Surrogate-model predictions

According to ML-predicted HSE06, Be on Al's site next to Fe on Al's site in α-Al2O3 (space group R-3c) (remark: shallow levels aren't counted) has an E_CBM - E(-1/-2) of 3.34 eV. At the estimated HSE06 level, a pair made of the F interstitial and the Ga self-interstitial (Fᵢ–Gaᵢ) in wurtzite gallium mononitride (space group P6₃mc, #186) shows an association energy for Fᵢ (q = -1) + Gaᵢ (q = +3) -> (Fᵢ-Gaᵢ) (q = +2) (energy cost of separating the pair) of 2.25 eV. According to ML-estimated HSE06, a pair made of a substitutional Sn impurity at the Hf site and the O self-interstitial (Sn_Hf–Oᵢ) in hafnium(IV) oxide (HfO₂) (space group Pca2₁, #29) (remark: shallow levels aren't counted) has an E(+2/0) - E_VBM of 0.98 eV. According to ML-predicted HSE06, a pair made of a substitutional Mo impurity at the Ga site and the Ni interstitial (Mo_Ga–Niᵢ) in monoclinic gallium sesquioxide (remark: shallow levels aren't counted) has an E_CBM - E(+3/+2) of 2.24 eV. At the surrogate HSE06 level, Na on Zn's site next to Na on Zn's site in wurtzite ZnO (space group P63mc) shows an association energy for neutral pair from neutral constituents (energy cost of separating the pair) of -0.07 eV. According to estimated r2SCAN, vacancy-mediated Br diffusion on the Ta sublattice in WC-type tantalum(III) nitride (space group P-6m2, #187) has a migration barrier of 3.4 eV. According to ML-HSE06, a pair made of a substitutional N impurity at the O site and a substitutional Se impurity at the O site (N_O–Se_O) in tetragonal rutile tin(IV) oxide has an association energy for N_O (q = 0) + Se_O (q = 0) -> (N_O-Se_O) (q = 0) (energy cost of separating the pair) of 0.16 eV. According to surrogate HSE06, a pair made of Pt on a lattice site and the Co interstitial (Pt_Si–Coᵢ) in diamond cubic elemental silicon (space group Fd-3m, #227) (remark: shallow levels aren't counted) has an E(+1/0) - E_VBM of 0.48 eV. At the estimated HSE06 level, a pair made of a substitutional Mg impurity at the Si site and a Si vacancy defect (Mg_Si–Vac_Si) in α-quartz silicon(IV) oxide (space group P3₂21, #154) shows an association energy for Mg_Si (q = -2) + Vac_Si (q = 0) -> (Mg_Si-Vac_Si) (q = -2) (energy cost of separating the pair) of 2.12 eV. At the ML-estimated HSE06 level, a pair made of a substitutional Cd impurity at the Si site and the F interstitial (Cd_Si–Fᵢ) in 3C-carborundum shows an association energy for neutral pair from neutral constituents (energy cost of separating the pair) of 2.19 eV. According to surrogate r2SCAN, interstitial Mo diffusion in rutile titanium(IV) oxide (space group P4₂/mnm, #136) (triply positive) has a migration barrier of 1.77 eV. According to ML-predicted HSE06, a pair made of a substitutional Hf impurity at the La site and a substitutional Ni impurity at the La site (Hf_La–Ni_La) in rhombohedral perovskite lanthanum aluminium oxide has an association energy for Hf_La (q = +1) + Ni_La (q = +2) -> (Hf_La-Ni_La) (q = +3) (energy cost of separating the pair) of 0.03 eV. At the estimated HSE06 level, Cu on Si's site next to S on O's site in HfSiO4 (space group I41/amd) shows an association energy for EF = Ev + Eg/2 (energy cost of separating the pair) of 1.25 eV. At the ML-estimated HSE06 level, vacancy-mediated I diffusion on the O sublattice in monoclinic zirconium(IV) oxide (space group P2₁/c, #14) (singly positive) shows a migration barrier of 2.93 eV. At the surrogate HSE06 level, a pair made of a substitutional Al impurity at the Ge site and a substitutional Na impurity at the Ge site (Al_Ge–Na_Ge) in alpha-quartz germanium(IV) oxide shows an association energy for Fermi level at the host's own trapped hole's level (energy cost of separating the pair) of 1.15 eV. At the ML-predicted HSE06 level, C on O's site next to Cl on O's site in cubic Y2O3 (space group Ia-3) shows an association energy for EF = Ev + Eg/2 (energy cost of separating the pair) of 0.3 eV. At the surrogate HSE06 level, a pair made of a substitutional La impurity at the Cu site and a substitutional Na impurity at the Cu site (La_Cu–Na_Cu) in red copper oxide (Cu₂O) (space group Pn-3m, #224) shows an association energy for EF = Ev + Eg/2 (energy cost of separating the pair) of 0.25 eV. According to surrogate HSE06, a pair made of a substitutional Be impurity at the W site and a substitutional Ta impurity at the W site (Be_W–Ta_W) in 2H-tungsten(IV) selenide has an association energy for Be_W (q = 0) + Ta_W (q = -1) + h⁺ -> (Be_W-Ta_W) (q = 0) (energy cost of separating the pair) of 0.59 eV. At the ML-estimated HSE06 level, a pair made of a substitutional Hf impurity at the B site and the Co interstitial (Hf_B–Coᵢ) in boron nitride (BN) (space group F-43m, #216) shows an association energy for neutral pair from neutral constituents (energy cost of separating the pair) of 2.05 eV. According to estimated HSE06, a pair made of a substitutional N impurity at the O site and the Fe interstitial (N_O–Feᵢ) in ordered Hf₀.₅Zr₀.₅O₂ (space group Pc, #7) (an ordered alloy) has an association energy for N_O (q = -1) + Feᵢ (q = +3) -> (N_O-Feᵢ) (q = +2) (energy cost of separating the pair) of 1.48 eV. At the surrogate HSE06 level, a pair made of a substitutional Ge impurity at the In site and the Mn interstitial (Ge_In–Mnᵢ) in zinc-blende indium monophosphide shows an association energy for EF = Ev + Eg/2 (energy cost of separating the pair) of -0.19 eV. According to surrogate r2SCAN, P migration by the interstitial mechanism in GaSb (space group F-43m) (zinc-blende, charge +1) has a migration barrier of 0.57 eV. At the estimated HSE06 level, a pair made of a substitutional Sc impurity at the Be site and the F interstitial (Sc_Be–Fᵢ) in wurtzite beryllium monoxide (remark: shallow levels aren't counted) shows an E(-2/-4) - E_VBM of 9.23 eV. At the estimated HSE06 level, Mg on Ca's site next to Mo on Ca's site in CaF2 (space group Fm-3m) shows an association energy for Mg_Ca (q = +1) + Mo_Ca (q = +2) -> (Mg_Ca-Mo_Ca) (q = +3) (energy cost of separating the pair) of -0.41 eV. According to ML-estimated HSE06, a pair made of a Si vacancy defect and the Cl interstitial (Vac_Si–Clᵢ) in disilicon dinitride oxide (Si₂N₂O) (space group Cmc2₁, #36) (remark: shallow levels aren't counted) has an E(-1/-2) - E_VBM of 3.1 eV. According to ML-HSE06, a pair made of a substitutional Cd impurity at the In site and a substitutional N impurity at the O site (Cd_In–N_O) in bixbyite diindium trioxide (space group Ia-3, #206) has an association energy for Cd_In (q = 0) + N_O (q = +4) -> (Cd_In-N_O) (q = +4) (energy cost of separating the pair) of 2.38 eV. At the ML-estimated HSE06 level, a pair made of Bi on a lattice site and the Na interstitial (Bi_Ge–Naᵢ) in germanium-I shows an association energy for neutral pair from neutral constituents (energy cost of separating the pair) of 0.08 eV. According to estimated HSE06, Te on O's site next to Y on Ga's site in InGaZnO4 (space group P2/m) (an ordered alloy) has an association energy for Te_O (q = +4) + Y_Ga (q = +1) -> (Te_O-Y_Ga) (q = +5) (energy cost of separating the pair) of 0.63 eV. At the ML-estimated HSE06 level, a pair made of a substitutional Ge impurity at the Al site and the Co interstitial (Ge_Al–Coᵢ) in w-aluminium nitride (remark: shallow levels aren't counted) shows an E(+2/+1) - E_VBM of 3.68 eV. At the estimated HSE06 level, La on Zn's site next to Y on Zn's site in zinc-blende ZnS (space group F-43m) shows an association energy for n-type limit, EF = Ec (energy cost of separating the pair) of 0.57 eV. According to ML-estimated HSE06, a pair made of the Cl interstitial and the H interstitial (Clᵢ–Hᵢ) in zinc-blende gallium monoarsenide has an association energy for Clᵢ (q = -1) + Hᵢ (q = +1) -> (Clᵢ-Hᵢ) (q = 0) (energy cost of separating the pair) of 1.12 eV. According to ML-predicted r2SCAN, W migration by the vacancy mechanism in CdTe (space group F-43m) (zinc-blende, on Cd's site, paired with a vacancy of Cd, charge -1) has a migration barrier of 1.79 eV.